{"compound": "CaN2Zr", "space_group": "R-3m", "method": "ML-r2SCAN+rVV10, without spin-orbit coupling, averaged at 300 K, over all directions", "direction-averaged hole mass [m_0]": 0.6}